- glassy Hf0.52Si0.32Ti0.16O2: ML-r2SCAN (remark: a learned potential made the glass) DC dielectric constant 13.0
- glassy B0.79Y0.12P0.09O1.59: ML-r2SCAN (remark: a learned potential made the glass) DC dielectric constant 5.28
- NbBaAu2Se4 [#1]: ML-r2SCAN+rVV10 predicted electronic band gap 0.00 eV
- Pd2ScB2C [#139], (101) surface: ML-r2SCAN work function φ 3.43 eV